Neural-network predictions for known or invented materials (not simulated directly).

BiO(NO3) in Aem2, O vacancy, in the growth that favours it most by ML-r²SCAN with HSE06 band edges (remark: further charges may be stable) → formation energy with the Fermi level at midgap 0.78 eV